ScNb₃C₃ (110) surface (Cmcm, #63) / ML-DFT-PBEsol / E_surf: 2.42 J m⁻²
Al₀.₈₇₅Ga₀.₁₂₅As₀.₅Sb₀.₅–In₀.₂₅Ga₀.₇₅As₀.₇₅Sb₀.₂₅ heterointerface (substrate: InP(110)) / ML-HSE06 with spin–orbit coupling (remark: this method failed a lab check) / VBO (Al₀.₈₇₅Ga₀.₁₂₅As₀.₅Sb₀.₅ − In₀.₂₅Ga₀.₇₅As₀.₇₅Sb₀.₂₅): -0.26 eV
Er₆Zr₁₂Al₃Fe₈Ge₂₉ (Cmcm, #63) / ML-DFT-r2SCAN / bulk modulus B0: 114 GPa
K₇Li₇La₂Pb₂O₂₁ (C2/m, #12) / ML-r2SCAN+U, with HSE06's ε∞ / static dielectric constant: 12.4